A fitted model's guesses for real and hypothetical materials (not first-principles results)

With ML-r²SCAN+D4, we obtain for the ScOCl(100) surface (P2₁3) a valence band maximum below the vacuum level of 7.38 eV.
With ML-r²SCAN+rVV10, we obtain for the (11-20) surface of Ba6PtTi5O18 (P3m1) a valence band maximum below the vacuum level of 5.66 eV.
Calculations on the RbLaP₂Se₆(100) surface (P2₁/c) with ML-r²SCAN+rVV10 yield a valence band maximum below the vacuum level of 5.43 eV.
With ML-r2SCAN, we obtain for the ordered In₀.₅Ga₀.₅Br₂(013) surface (P2/c) a valence band maximum below the vacuum level of 6.61 eV.
Calculations on the BeSi₃As₂(010) surface (Cmc2₁) with ML-r2SCAN yield a valence band maximum below the vacuum level of 5.01 eV.
Calculations on the (001) surface of LaTiO3Br (C2/m) with ML-r²SCAN+rVV10 yield a valence band maximum below the vacuum level of 7.48 eV.
Calculations on the Sr₂ScAs₂F(001) surface (I4̄2d) with ML-r²SCAN+rVV10 yield a valence band maximum below the vacuum level of 3.54 eV.
With ML-r2SCAN, we obtain for the SrCu₃O₄(001) surface (Cmmm) a valence band maximum below the vacuum level of 2.13 eV.